# Predictions of a model fitted to DFT (not first-principles results)

With ML-HSE06 hybrid DFT, we obtain for CaAs2Pd3S7 in #156 an electronic part of the relative permittivity (εel) of 7.56.

With ML-r2SCAN meta-GGA, we obtain for Li11TiPo6O24 in #1 an ε∞ (r2SCAN) of 4.75.

Calculations on Ca2IClF2 in P4mm with ML-r2SCAN meta-GGA yield an ε∞ (r2SCAN) of 3.23.

Calculations on Zn2Mn(PS4)2 in #2 with ML-r2SCAN+U and HSE06 yield an electronic part of the relative permittivity (εel) of 4.97.

Calculations on CdGa2Se4 in #82 with ML-r2SCAN and r2SCAN+rVV10 yield an electronic part of the relative permittivity (εel) of 6.59.

With ML-HSE06 hybrid DFT, we obtain for In2Se5 in #87 an electronic part of the relative permittivity (εel) of 9.1.

With ML-HSE06 hybrid DFT, we obtain for SnTeO3 in Pbca an electronic part of the relative permittivity (εel) of 4.65.

Calculations on TlInS2 in #9 with ML-HSE06 hybrid DFT yield an electronic part of the relative permittivity (εel) of 6.64.

With ML-r2SCAN meta-GGA, we obtain for Na2Cd3(Mn2O7)2 in #2 an electronic part of the relative permittivity (εel) of 4.54.

With ML-r2SCAN meta-GGA, we obtain for Ba3Mg2O5 in Fm-3m an electronic part of the relative permittivity (εel) of 3.84.

Calculations on VInFeAsO8 in #3 with ML-r2SCAN+U and HSE06 yield an electronic part of the relative permittivity (εel) of 5.28.

Calculations on NH4CsF2 in Pnma with ML-r2SCAN meta-GGA yield an electronic part of the relative permittivity (εel) of 2.16.

With ML-r2SCAN meta-GGA, we obtain for PrRhS3 in #62 an ε∞ (r2SCAN) of 13.0.

Calculations on BiOCl in #129 with ML-r2SCAN meta-GGA yield an ε∞ (r2SCAN) of 5.50.

With ML-r2SCAN meta-GGA, we obtain for Ca2Si3O8 in #14 an electronic part of the relative permittivity (εel) of 2.56.

With ML-HSE06 hybrid DFT, we obtain for Al5ZnIn2P5S4 in #2 an electronic part of the relative permittivity (εel) of 6.31.

Calculations on Mn2IF3 in #7 with ML-HSE06 hybrid DFT yield an electronic part of the relative permittivity (εel) of 3.17.

With ML-r2SCAN and r2SCAN+rVV10, we obtain for AgPS4 in #2 an electronic part of the relative permittivity (εel) of 7.07.

Calculations on RbSnI3 in #62 with ML-HSE06 hybrid DFT yield an electronic part of the relative permittivity (εel) of 5.05.

With ML-HSE06, on the structure from r2SCAN+U, we obtain for Cr5O12 in R-3c an electronic contribution to the relative permittivity at the HSE06 level of 4.34.

With ML-r2SCAN and HSE06, we obtain for Nd2Ge2O7 in P41212 an electronic part of the relative permittivity (εel) of 3.38.

Calculations on Mg2HgCdTe4 in #121 with ML-r2SCAN meta-GGA yield an ε∞ (r2SCAN) of 6.88.

Calculations on BeSnN2 in #33 with ML-r2SCAN meta-GGA yield an ε∞ (r2SCAN) of 6.03.

Calculations on Mg2ZrO4 in #55 with ML-r2SCAN meta-GGA yield an ε∞ (r2SCAN) of 3.68.